Surrogate-model predictions

{"formula": "C2/m Pt3Si(10-1) on Pm-3m Ni3Si(110)", "xc": "ML-r2SCAN+rVV10", "work of interfacial separation [J m⁻²]": 3.86}